Rough figures, taken from calculations and perturbed at random

bixbyite In2O3, C_O-F_O pair by approximate HSE06 (remark: the host may rearrange around C_O–F_O(+5); C_O–F_O(+5) may not be converged) => transition level below conduction band (+5/+3) 0.89 eV
sinoite (Si2N2O), B on Si's site next to N on O's site by approximate HSE06 => +1/0 thermodynamic level below the CBM 5.94 eV
monoclinic HfO2, N on O's site next to Ta on Hf's site by approximate HSE06 => transition level below conduction band (-1/-2) 0.35 eV
monoclinic ZrO2 (P21/c), Ga-on-Zr substitution as a nearest neighbour of a vacancy on the O sublattice by approximate HSE06 => +2/+1 transition level relative to the CBM (downward) 4.58 eV
hafnon, HfSiO4, F_O-Si_Hf pair by approximate HSE06 => ε(+2/+1) measured down from the conduction band edge 6.68 eV
4H-SiC, nearest-neighbour pair of Ti occupying one Si site and a single Cl atom replacing C by approximate HSE06 => E_C − ε(+3/+2) 1.48 eV
wurtzite AlN, first-neighbour pair formed by a single N interstitial and one N atom in an interstitial position by approximate HSE06 => CBM-referenced depth of ε(0/-1) 2.34 eV
diamond-cubic Ge (Fd-3m), In on Ge's site next to N on Ge's site by approximate HSE06 (remark: at or just beyond a band edge in HSE06) => depth of the -1/-2 level below the CBM -0.06 eV
alpha-Al2O3 (R-3c), Y occupying one Al site directly beside the Zn_Al substitutional defect by approximate HSE06 => CBM-referenced depth of ε(0/-1) 6.91 eV